Estimated by a model fitted to DFT

ML-r2SCAN+rVV10 gives TmIn3(100) on a Zr(0001) substrate a work of separation (WoS) of 2.97 J m-2.
ML-r2SCAN+rVV10 predicts that SrGa4(103) on a SrMg2As2(10-11) substrate (remark: this method failed a lab check: work of separation) has a work of separation (WoS) of 1.04 J m-2.
ML-r2SCAN+rVV10 gives HoTl(110) on a RbLaS2(10-14) substrate (remark: this method failed a lab check: work of separation) a work of separation (WoS) of 0.82 J m-2.
ML-r2SCAN+rVV10 predicts that TaO2(101) on a SnS2(0001) substrate (remark: this method failed a lab check: work of separation) has a work of separation (WoS) of 1.92 J m-2.
ML-r2SCAN+rVV10 gives Fm-3m Co2MnGe(100) on I-4 ZnIn2Se4(001) (remark: this method failed a lab check: work of separation) a work of separation (WoS) of 2.06 J m-2.
ML-r2SCAN+rVV10 predicts that Fm-3m Pt(100) on Pm-3m CuAu3(110) has a work of separation (WoS) of 3.52 J m-2.
ML-r2SCAN+rVV10 predicts that P63/mmc Tb(0001) on P-3m1 Pr2O2S(0001) (remark: this method failed a lab check: work of separation) has a work of separation (WoS) of 1.95 J m-2.
ML-r2SCAN+rVV10 gives Nb2C(201) on a Ho(0001) substrate a work of separation (WoS) of 3.68 J m-2.
ML-r2SCAN+rVV10 gives Al(111) on an YPt2(110) substrate a work of separation (WoS) of 3.29 J m-2.
ML-r2SCAN+rVV10 predicts that IrGe(011) on a NaBr(100) substrate (remark: this method failed a lab check: work of separation) has a work of separation (WoS) of 0.39 J m-2.
ML-r2SCAN+rVV10 predicts that bcc W(110) on a CdSnAs2(101) substrate (remark: this method failed a lab check: work of separation) has a work of separation (WoS) of 2.38 J m-2.
ML-r2SCAN+rVV10 gives Immm Nb3B4(001) on Pnma LaAsTe(100) (remark: this method failed a lab check: work of separation) a work of separation (WoS) of 2.22 J m-2.
ML-r2SCAN+rVV10 predicts that LiTl(100) on an Ag2BaGeS4(100) substrate (remark: this method failed a lab check: work of separation) has a work of separation (WoS) of 0.98 J m-2.
ML-r2SCAN+rVV10 predicts that Zr3Al3C5(0001) on a Li2S(110) substrate (remark: this method failed a lab check: work of separation) has a work of separation (WoS) of 1.06 J m-2.
ML-r2SCAN+rVV10 predicts that CaS(100) on a GdScO3(001) substrate has a work of separation (WoS) of 0.89 J m-2.
ML-r2SCAN+rVV10 predicts that LaNi2(111) on a Nb2Se(100) substrate has a work of separation (WoS) of 1.95 J m-2.